Machine-learning estimates for real and hypothetical materials (not calculations).

At the ML-r²SCAN+rVV10 level, non-crystalline B-Se-N (18 at.% Se and 7 at.% N, balance B, ρ = 1.881 g/cm³) (remark: a learned potential made the glass) shows a Young's modulus of 122 GPa.
According to ML-r²SCAN+rVV10 with HSE06 band edges, tetragonal GeO$_{2}$(101) grown on hexagonal MoTe$_{2}$(0001) has a valence offset (film less substrate) of -3.13 eV.
At the ML-HSE06 + spin-orbit coupling level, Al$_{0.125}$Ga$_{0.875}$As$_{0.5625}$P$_{0.4375}$/Si$_{0.09375}$Ge$_{0.90625}$ grown on GaAs$_{0.8125}$P$_{0.1875}$(001) (remark: this method failed a lab check) shows a hole barrier from the first layer into the second of -0.79 eV.
At the ML-HSEsol level, Ca$_{5}$VH$_{18}$Pt$_{3}$I$_{4}$ (P2$_{1}$/c, #14) shows an electronic permittivity of 4.71.
According to ML-r2SCAN, a KY(SeO$_{3}$)$_{2}$(110) slab (Pnma, #62) has an ionization potential of 6.06 eV.
At the ML-r2SCAN level, crystalline ZrC on Al$_{2}$O$_{3}$ (remark: a learned potential made the glass; this method failed a lab check) shows an effective work function of 4.32 eV.
According to ML-HSE06, Ba$_{3}$PbS$_{4}$ (I$\bar{4}$3m, #217) has an estimated band gap of 3.03 eV.
At the ML-r2SCAN level, amorphous Si64Al26Ti10 oxide (remark: a learned potential made the glass) shows an estimated gap with tail states of 3.22 eV.
At the ML-r2SCAN level, amorphous Cu35Zr22W34P9 (remark: a learned potential made the glass; the modulus is about 15% above a fully relaxed glass's) shows a Young's modulus of 133 GPa.
At the ML-r²SCAN+rVV10 level, Ag2P2S6 (Pc) (remark: without LO-TO splitting) shows a highest zone-center phonon of 618 cm-1.
According to ML-r²SCANh, germanium carbide (Pa$\bar{3}$, #205) has a static dielectric constant of 14.5.
According to ML-r2SCAN, largely disordered LaZr on amorphous HfSiO4 with 7 O/nm² between them (remark: a learned potential made the glass; this method failed a lab check) has an effective work function of 3.56 eV.